# Machine-learning estimates for possibly hypothetical materials

Q: What does ML-r²SCAN give for Hf2AuSb3 [P-4m2]?
A: The hydrostatic bulk modulus is 107 GPa.

Task: estimate the ML-r2SCAN+rVV10 shifted to the HSE06 gap result for Si14H12Cl2Se2 [#15].
Answer: onset of direct absorption at 1 per μm 2.88 eV

Q: What does ML-r²SCAN give for Hf8ScV2In3Ru6 [#127]?
A: The resistivity times mean free path is 34.8 ×10⁻¹⁶ Ω m².

Q: What does ML-r²SCAN give for calcium nickel zinc silicide (CaNiZnSi2) [#119]?
A: The highest plasma frequency is 5.41 eV.

Q: What does ML-r2SCAN and HSE06 give for Ca3Cu3(PSe4)4 [#14]?
A: The refractive index is 2.55.

Task: estimate the ML-r²SCAN result for Nb2PdGe [P4/mmm].
Answer: daylight through a 10 nm film 23.1 %

Task: estimate the ML-r²SCAN result for the Cr-Fe-Re-Pd compound Cr15FeRe3Pd5 [#59].
Answer: size of the spin polarisation at Fermi level 1.0 %

Task: estimate the ML-r²SCAN result for Gd2(SO3)3 [#2].
Answer: elastic constant (C12) 34 GPa